Neural-network predictions for possibly hypothetical materials:

[ML-r2SCAN+rVV10] V4Cl9O4F3 (P21/c), at 300 K: constant-volume volumetric heat capacity ρc_v = 1.7 MJ/(m³ K)
[ML-r2SCAN] Na6SO6 (R-3), at 300 K: constant-volume volumetric heat capacity ρc_v = 2.7 MJ/(m³ K)
[ML-r2SCAN] Ba3HfZnSn4WO17 (P21/c), at 300 K: constant-volume volumetric heat capacity ρc_v = 2.3 MJ/(m³ K)
[ML-r2SCAN] ZnTaO4 (P-1), at 300 K: constant-volume volumetric heat capacity ρc_v = 2.7 MJ/(m³ K)
[ML-r2SCAN] Sr3Zn2GeOs2O14 (I-42d), at 300 K: constant-volume volumetric heat capacity ρc_v = 2.4 MJ/(m³ K)
[ML-r2SCAN] K2Na2Ni3S5 (Ima2), at 300 K: constant-volume volumetric heat capacity ρc_v = 1.8 MJ/(m³ K)
[ML-r2SCAN] K2FeInS4 (P2/c), at 300 K: constant-volume volumetric heat capacity ρc_v = 1.5 MJ/(m³ K)
[ML-r2SCAN+U] Ba2MnWO6 (Fm-3m), at 300 K: constant-volume volumetric heat capacity ρc_v = 2.5 MJ/(m³ K)